{"formula": "monoclinic Na2In5Ag3Te4S6", "sg": "Cc", "case": "temperature: 300", "xc": "ML-r2SCAN+D4", "Tr(κ_L)/3 of the isotopically pure material at 300 K (BTE, r2SCAN functional) [W/m-K]": 0.51}
{"formula": "tetragonal CaZnAsH", "sg": "P4/nmm", "case": "300 K", "xc": "ML-r2SCAN meta-GGA", "isotopically pure lattice thermal conductivity [W/m-K]": 4.3}
{"formula": "triclinic LiPaNiSe2S", "sg": "P-1", "case": "temperature: 300", "xc": "ML-r2SCAN meta-GGA", "Tr(κ_L)/3 of the isotopically pure material at 300 K (BTE, r2SCAN functional) [W/m-K]": 2.21}
{"formula": "tetragonal Cu2FeSiS4", "sg": "I-42m", "case": "300 K", "xc": "ML-r2SCAN meta-GGA", "isotopically pure lattice thermal conductivity [W/m-K]": 7.9}
{"formula": "monoclinic Li5Cu3Ti4O12", "sg": "C2/m", "case": "300 K", "xc": "ML-r2SCAN+U", "isotopically pure lattice thermal conductivity [W/m-K]": 4.4}
{"formula": "LaF3", "sg": "I-4m2", "case": "temperature: 300", "xc": "ML-r2SCAN meta-GGA", "Tr(κ_L)/3 of the isotopically pure material at 300 K (BTE, r2SCAN functional) [W/m-K]": 3.6}
{"formula": "monoclinic Ca2InNbO6", "sg": "P21/c", "case": "300 K", "xc": "ML-r2SCAN meta-GGA", "isotopically pure lattice thermal conductivity [W/m-K]": 4.5}
{"formula": "Mg2AgAuO4", "sg": "P-62c", "case": "at 300 K", "xc": "ML-r2SCAN meta-GGA", "isotopically pure lattice thermal conductivity [W/m-K]": 24.7}
{"formula": "cubic B2GeS4", "sg": "Fd-3m", "case": "300 K", "xc": "ML-r2SCAN+rVV10", "isotopically pure lattice thermal conductivity [W/m-K]": 3.6}
{"formula": "Mn4TlCdP3S10", "sg": "P4/nmm", "case": "at 300 K", "xc": "ML-r2SCAN meta-GGA", "isotopically pure lattice thermal conductivity [W/m-K]": 0.64}
{"formula": "triclinic Sr8Zn8Te4Se3SO8", "sg": "P-1", "case": "300 K", "xc": "ML-r2SCAN meta-GGA", "isotopically pure lattice thermal conductivity [W/m-K]": 1.98}
{"formula": "tetragonal Na2HgTe2", "sg": "I-42d", "case": "temperature: 300", "xc": "ML-r2SCAN+rVV10", "Tr(κ_L)/3 of the isotopically pure material at 300 K (BTE, r2SCAN functional) [W/m-K]": 0.38}
{"formula": "tetragonal Li2MgSiTe4", "sg": "I-42m", "xc": "ML-r2SCAN meta-GGA", "Tr(κ_L)/3 of the isotopically pure material at 300 K (BTE, r2SCAN functional) [W/m-K]": 4.9}
{"formula": "rhombohedral AgMgAsS3", "sg": "R3m", "case": "300 K", "xc": "ML-r2SCAN meta-GGA", "isotopically pure lattice thermal conductivity [W/m-K]": 1.04}
{"formula": "orthorhombic In2TiO5", "sg": "Pnma", "case": "temperature: 300", "xc": "ML-r2SCAN meta-GGA", "Tr(κ_L)/3 of the isotopically pure material at 300 K (BTE, r2SCAN functional) [W/m-K]": 5.4}
{"formula": "monoclinic YAsP4", "sg": "P21/m", "case": "300 K", "xc": "ML-r2SCAN meta-GGA", "isotopically pure lattice thermal conductivity [W/m-K]": 8.4}